Surrogate-model predictions

| Crystal | Method | Remark | Interface separation energy [J/m2] |
|---|---|---|---|
| Fm-3m Pt(111) on P4/mmm TiAlN2(110) [rock salt (100)] | ML-predicted r²SCAN+rVV10 | - | 3.13 |
| PdHg (110) (P4/mmm) deposited on Cu3Ge (001) (Pmmn) | ML-predicted r²SCAN+rVV10 | - | 1.99 |
| DyCl3 (010) (Cmcm) deposited on AgAlTe2 (101) (I-42d) | ML-predicted r²SCAN+rVV10 | - | 0.18 |
| P63/mmc Ti2AlC(0001) on C2/m ZnV2O6(001) | ML-predicted r²SCAN+rVV10 | this method failed a lab check: work of separation | 3.91 |
| VN (100) (Fm-3m) deposited on TaO2 (110) (P42/mnm) | ML-predicted r²SCAN+rVV10 | - | 1.3 |
| Fe (110) (Im-3m) deposited on LaMg3 (100) (Fm-3m) | ML-predicted r²SCAN+rVV10 | - | 2.71 |
| Ti8C5 (01-12) (R-3m) deposited on TiB (001) (Pnma) | ML-predicted r²SCAN+rVV10 | - | 5.47 |
| GeTe (100) (Fm-3m) deposited on CaAgAs (10-10) (P-62m) | ML-predicted r²SCAN+rVV10 | - | 1.17 |
| Ca2GeO4 (100) (Pnma) deposited on La2O3 (0001) (P-3m1) | ML-predicted r²SCAN+rVV10 | - | 0.9 |
| TaGe2 (10-11) (P6222) deposited on HoRh (110) (Pm-3m) | ML-predicted r²SCAN+rVV10 | - | 2.96 |
| Al (111) (Fm-3m) deposited on CaNb2O4 (010) (Pbcm) | ML-predicted r²SCAN+rVV10 | this method failed a lab check: work of separation | 1.01 |
| V3Sn (110) (Pm-3n) deposited on BeS (110) (F-43m) | ML-predicted r²SCAN+rVV10 | this method failed a lab check: work of separation | 2.63 |
| P42/mnm TaO2(110) on Cmcm ScGe(001) | ML-predicted r²SCAN+rVV10 | - | 1.7 |
| NbSe2 (0001) (P63/mmc) deposited on CaIn2P2 (0001) (P63/mmc) | ML-predicted r²SCAN+rVV10 | this method failed a lab check: work of separation | 1.29 |
| Ni (100) (Fm-3m) deposited on CaCl2 (100) (Pnnm) | ML-predicted r²SCAN+rVV10 | this method failed a lab check: work of separation | 0.72 |
| P21/m MoTe2(001) on C2/c Y2SiO5(10-1) | ML-predicted r²SCAN+rVV10 | this method failed a lab check: work of separation | 0.33 |
| LaS (100) (Fm-3m) deposited on CuInO2 (11-20) (R-3m) | ML-predicted r²SCAN+rVV10 | this method failed a lab check: work of separation | 2.1 |
| Cmcm ZrSi2(001) on I4/mmm TiAl3(001) | ML-predicted r²SCAN+rVV10 | - | 3.11 |
| P21/m MoTe2(001) on Cmcm ZrTe5(010) | ML-predicted r²SCAN+rVV10 | - | 0.21 |
| Pm-3m YZn(111) on R-3c NaNO3(0001) | ML-predicted r²SCAN+rVV10 | this method failed a lab check: work of separation | 2.09 |
| YNi2 (100) (Fd-3m) deposited on NaCl (100) (Fm-3m) | ML-predicted r²SCAN+rVV10 | this method failed a lab check: work of separation | 0.44 |
| Pm-3m YMg(110) on P63/mmc Dy(10-10) | ML-predicted r²SCAN+rVV10 | - | 1.99 |
| Cmcm TaB(010) on Pm-3m SrTl(110) | ML-predicted r²SCAN+rVV10 | - | 2.58 |
| Zr5Al3C (10-11) (P63/mcm) deposited on TaTe2 (20-1) (C2/m) | ML-predicted r²SCAN+rVV10 | - | 1.62 |
| WB (112) (I41/amd) deposited on RbLaS2 (10-14) (R-3m) | ML-predicted r²SCAN+rVV10 | this method failed a lab check: work of separation | 1.23 |
| WC (10-10) (P-6m2) deposited on CrGeTe3 (0001) (R-3) | ML-predicted r²SCAN+rVV10 | this method failed a lab check: work of separation | 0.5 |
| ZrTe (10-10) (P-6m2) deposited on Mo3Ge (110) (Pm-3n) | ML-predicted r²SCAN+rVV10 | - | 2.24 |
| Pnma Ni3B(011) on P-62m TaN(10-11) | ML-predicted r²SCAN+rVV10 | - | 3.72 |
| ScF3 (110) (Pm-3m) deposited on LaCrO3 (001) (Pnma) | ML-predicted r²SCAN+rVV10 | - | 2.32 |
| CdSe (11-20) (P63mc) deposited on KI (110) (Fm-3m) | ML-predicted r²SCAN+rVV10 | - | 0.25 |
| CuTe (001) (Pmmn) deposited on YSi2 (101) (I41/amd) | ML-predicted r²SCAN+rVV10 | - | 0.89 |
| Mo (110) (Im-3m) deposited on ZnF2 (110) (P42/mnm) | ML-predicted r²SCAN+rVV10 | this method failed a lab check: work of separation | 1.2 |